Source of all values: a machine-learned model estimating the named method's output, not calculations or measurements. Some random noise has been added.

Here the defect binding energy (pair and separate parts all uncharged, positive means bound) for one Ag atom in place of a host Hf atom with a single B interstitial as its nearest neighbour in Hf0.5Zr0.5O2 in hafnia's polar orthorhombic form, with Hf and Zr in alternate (001) planes is given by surrogate HSE06 as 6.1 eV.
The surrogate HSE06 value of the neutral binding energy (referenced to the two isolated neutral defects, positive if pairing is favoured) for the 1NN complex of an interstitial Ta atom with an interstitial Mo atom in germanium is 1.17 eV.
Here the neutral-interstitial binding energy for the complex formed when C at an interstitial site joins a cluster of one C substituted next to a vacancy in Ge is given by surrogate HSE06 as about 4.05 eV.
Estimated pair dissociation energy (energy needed to split the neutral pair into isolated neutral defects) for B at an interstitial site adjacent to the Hf_Mg substitutional defect in rock-salt MgO (surrogate HSE06): 3.1 eV.
Surrogate r2SCAN best-site segregation energy (interface minus semiconductor interior) for an interstitial Nb atom sitting between the ScNi2Ga film and the Si(111) surface (remark: an idealized interface): -1.62 eV.
Method: surrogate r2SCAN; property: relaxed work of separation (impurity left on the energetically preferred surface); structure: the interface between Pb(111) and RuB2(110) (ruthenium diboride structure) containing 1.50 ML of B (remark: not checked against measurements); value: about 0.9 J/m2.
The surrogate HSE06 incremental binding energy (separate cluster and interstitial minus the combined complex, all neutral) for a vacancy decorated with four Be on adjacent substitutional sites in Ge after capturing an interstitial Mo atom is about 1.26 eV.
The relaxed work of separation (impurity left on the energetically preferred surface) obtained with surrogate r2SCAN for LaScO3(100) (orthorhombic perovskite structure) coated with Sr(001), with 13.1 Ti atoms per square nanometre at the boundary (remark: not checked against measurements) is 1.56 J/m².
For reference, the surrogate r2SCAN+rVV10 work of adhesion (energy per area to part the interface into relaxed surfaces, leaving the impurity where the energy is lower) for TaN-ended Ta2N(10-11) (ε-Fe2N structure) covered first with 7.8 atoms of C per square nanometre and then with W(110) (remark: this method has passed no lab check, and failed one on pairs that react) is 3.67 J/m2.
The predicted defect-defect binding energy for the Nb interstitial immediately neighbouring Ta on the Ge sublattice in SiGe (remark: all defects neutral), using surrogate HSE06, is 1.4 eV.
